Predictions of a model fitted to DFT for real and hypothetical materials (not simulated directly)

formula & space group & method & bulk modulus under hydrostatic loading [GPa] \\
\hline
Ti3WC4 & R-3m & ML-r2SCAN & 297 \\
Ba2Sr3CaAl6Cu8 & P21 & ML-r2SCAN & 47 \\
tetragonal Y$_9$Zn$_3$CrB$_3$Pt$_5$ & P4/mmm, no. 123 & ML-r2SCAN & 100 \\
tetragonal Pr$_2$NbPt$_9$ & P4/mmm, no. 123 & ML-r2SCAN & 194 \\
tetragonal Sr$_3$Ca$_8$ZnGe$_9$As$_3$Pt$_{16}$ & P$\bar{4}$2m, no. 111 & ML-r2SCAN & 102 \\
monoclinic MoNi$_2$Rh$_2$ & C2/m, no. 12 & ML-r2SCAN & 263 \\
monoclinic KRbBaMo$_4$O$_{13}$ & P2$_1$, no. 4 & ML-r2SCAN & 42 \\
monoclinic Co$_2$Pd$_5$Pt$_4$ & P2/m, no. 10 & ML-r2SCAN & 210 \\
orthorhombic Cr$_4$ZnAl$_3$ & Imm2, no. 44 & ML-r2SCAN & 97 \\
orthorhombic TaSeS$_2$ & Pnma, no. 62 & ML-r2SCAN & 33 \\
cubic Ni$_7$Ag & Fm$\bar{3}$m, no. 225 & ML-r2SCAN & 192 \\
triclinic Sr$_5$TiV$_3$SnO$_{17}$ & P$\bar{1}$, no. 2 & ML-r2SCAN & 97 \\
tetragonal SrCa$_7$Si$_{40}$Rh$_4$ & P4/mmm, no. 123 & ML-r2SCAN & 88 \\
monoclinic Ti$_{23}$N$_{30}$ & C2/m, no. 12 & ML-r2SCAN & 232 \\
trigonal MgCr$_4$Co$_2$Si$_3$ & P3m1, no. 156 & ML-r2SCAN & 124 \\
cubic Y$_2$Mg$_2$ZnCo$_3$ & Fd$\bar{3}$m, no. 227 & ML-r2SCAN & 70 \\
orthorhombic Sr$_2$PtPdAl$_4$ & Amm2, no. 38 & ML-r2SCAN & 56 \\
Ta4IrC3 & P63/mmc & ML-r2SCAN & 307 \\
La2Hf3Cr2Sb2O17 & P2/c & ML-r2SCAN+U & 175 \\
rhombohedral CaDyO$_2$ & R$\bar{3}$m, no. 166 & ML-r2SCAN & 135 \\
triclinic BiSi$_2$SnO$_6$ & P1, no. 1 & ML-r2SCAN+U & 39 \\
tetragonal Rh$_3$MnIn$_4$ & P4/mmm, no. 123 & ML-r2SCAN & 140 \\
monoclinic Sc$_3$Au$_2$TiO$_9$ & C2, no. 5 & ML-r2SCAN+U & 165 \\
tetragonal Y$_2$Sc$_4$Ge$_3$B$_5$ & I4/mcm, no. 140 & ML-r2SCAN & 111 \\
orthorhombic LaGaO$_2$ & Pna2$_1$, no. 33 & ML-r2SCAN & 80 \\
C12H9Br2F5OZn2 & C2/c & ML-r2SCAN+rVV10 & 12 \\
orthorhombic Sn$_2$Zn$_5$Ga & Cmcm, no. 63 & ML-r2SCAN & 66 \\
triclinic B$_6$FeTi$_4$O$_{18}$ & P1, no. 1 & ML-r2SCAN+U & 155 \\
Na2BiAl2O6 & P21/c & ML-r2SCAN+U & 84 \\
hexagonal Os$_7$B$_3$ & P6$_3$mc, no. 186 & ML-r2SCAN & 329 \\
tetragonal Li$_2$Au & I4/mcm, no. 140 & ML-r2SCAN & 44 \\
rhombohedral Sc$_3$TiAl$_2$Fe$_4$Pt$_8$ & R3m, no. 160 & ML-r2SCAN & 178 \\